Surrogate-model predictions

Formula  Symmetry  System  Method  Result
baddeleyite-type HfO2  -  substitutional Ta on the Hf site next to one Be atom in an interstitial position  surrogate HSE06  pair binding energy (Ta_Hf(-1) + Be_i(-1) → Ta_Hf–Be_i(-2)) 0.37 eV
α-Al2O3  -  calcium replacing an aluminum atom paired with iron at an aluminum site  ML-predicted HSE06  energy released by the reaction Ca_Al(-1) + Fe_Al(+1) → Ca_Al–Fe_Al(0) 0.89 eV
4H-SiC  P63mc  O_Si substitutional defect as a nearest neighbour of F substituting for C  ML-estimated HSE06  binding energy associated with F_C(0) + O_Si(0) → F_C–O_Si(0) 3.73 eV